CsF4Fe (No. 63), (100) surface plane by ML-r2SCAN+U -> surface formation energy 0.29 J/m²